Estimates for ideal, clean interfaces

Compound  Method  Remark  W_sep [J m-2]
I4/mmm Pt2Si(100) on P4/nmm CuMnAs(001)  surrogate r2SCAN+rVV10  -  3.32
Fd-3m MgCu2(100) on P4/mmm CoPt(100)  surrogate r2SCAN+rVV10  -  3.49
Po(100) [Pm-3m] covered by W5Si3(110) [I4/mcm]  surrogate r2SCAN+rVV10  -  2.02
P63/mmc Ru(0001) on Pnma AlO2H(100)  surrogate r2SCAN+rVV10  this method failed a lab check: work of separation  0.54
TiRe(100) [Pm-3m] covered by NbIr3(110) [Pm-3m]  surrogate r2SCAN+rVV10  -  5.81
MoN(10-11) [P63mc] covered by CuAl2(101) [I4/mcm]  surrogate r2SCAN+rVV10  -  2.98
CdSe(110) [F-43m] covered by YPt2(110) [Fd-3m]  surrogate r2SCAN+rVV10  this method failed a lab check: work of separation  1.54
TiSi2(001) [Fddd] covered by Ta2N(10-10) [P-31m]  surrogate r2SCAN+rVV10  -  3.73
Pt2Si3(0001) [P63/mmc] covered by HfTe5(010) [Cmcm]  surrogate r2SCAN+rVV10  -  0.87
Ce(001)/rock salt-type ZrC(110)  surrogate r2SCAN+rVV10  this method has passed no lab check, and failed one on pairs that react  3.7
Pbam Ru5Si3(010) on P-3m1 Pr2O2S(0001)  surrogate r2SCAN+rVV10  this method failed a lab check: work of separation  1.44
Co2FeSi(100) [Fm-3m] covered by Na(100) [Im-3m]  surrogate r2SCAN+rVV10  -  1.5
GeSe(100) [Pnma] covered by Mg2PN3(100) [Cmc21]  surrogate r2SCAN+rVV10  -  0.55
P63/mmc Co(10-11) on P4/mbm RbAlF4(001)  surrogate r2SCAN+rVV10  this method failed a lab check: work of separation  0.17
SrMg2Sb2(0001) [P-3m1] covered by Sb2Se3(100) [Pnma]  surrogate r2SCAN+rVV10  -  0.37
Cu(001) on N-ended Ti3AlN(001) (antiperovskite structure)  surrogate r2SCAN+rVV10  this method has passed no lab check, and failed one on pairs that react  2.62
Ag2F(10-10) [P-3m1] covered by TiTc(111) [Pm-3m]  surrogate r2SCAN+rVV10  -  3.19
Ta5B6(010) [Cmmm] covered by Li(110) [Im-3m]  surrogate r2SCAN+rVV10  -  2.7
P42/mnm RuO2(110) on Fm-3m Co2MnAl(100)  surrogate r2SCAN+rVV10  -  3.94
Pm-3m NdHg(110) on Pm-3m LaAlO3(110)  surrogate r2SCAN+rVV10  this method failed a lab check: work of separation  1.76
Co2MnAl(110) [Fm-3m] covered by TaSe3(001) [P21/m]  surrogate r2SCAN+rVV10  -  1.58
Pm-3m HfRu(110) on I4/mmm NbPd3(001)  surrogate r2SCAN+rVV10  -  4.59
MoO2(001) [P42/mnm] covered by CoB(001) [Pnma]  surrogate r2SCAN+rVV10  -  2.58
R-3m LiPb(11-20) on I41md NbAs(001)  surrogate r2SCAN+rVV10  -  2.28